Estimates, from a fitted model

For each compound: ML-estimated average volume per atom [Å³]; ML-estimated melting point T_m [K]; ML-estimated polycrystalline shear modulus [GPa]
CsVSb₂S₇ is 26.5 880 11
KFeP4O12 is 13.35 1100 31
Ag₆S₅ is 20.0 870 12
Mn₄Zn₃Si₃SO₁₂ is 13.46 1700 39
hexagonal LaFe (P6₃/mmc, #194) is 24.0 1100 18
Co6Eu3Ir3O20Si is 11.39 1500 58
SrEu₂NiO₅ is 13.23 2000 61
I4/mcm La2Ge is 30.4 1700 26
tetragonal NdRb₁₀Mo₂ (I4/mmm, #139) is 67.3 490 1.9
P63cm KNiBr3 is 27.6 900 9
CaAl9Cu is 18.15 1000 34
Pnnm CeNi4P2 is 13.71 1600 72
monoclinic Cu₂SnRh₃ (C2/m, #12) is 13.88 1500 69
hexagonal Pt₂.₉₅Te₀.₀₅Zn (P6₃/mmc, #194) is 14.83 1600 69
TbYb₃Se₅S is 24.7 1700 30
Y₂IrTe₆ is 27.8 1500 25